Estimates for ideal, clean interfaces

MgF2(100) covered by Ag2SiO3(011) by ML-estimated r2SCAN+rVV10 → work of separation 0.8 J/m^2